Estimated by a model fitted to DFT

surrogate DFT-HSE06 predicts that Te_i migration in fluorite-type CaF2 (Fm-3m, no. 225) (q = 0) has a migration barrier of 0.85 eV.

estimated DFT-r2SCAN gives Be_i migration in diamond-cubic Si (Fd-3m, no. 227) (q = 0) a migration barrier of 0.6 eV.

surrogate DFT-HSE06 predicts that S-vacancy-assisted migration of S-site I in zinc-blende ZnS (F-43m, no. 216) (q = +3) has a migration barrier of 1.94 eV.

ML-DFT-r2SCAN predicts that K_i migration in zinc-blende BN (F-43m, no. 216) (q = +1) has a migration barrier of 1.68 eV.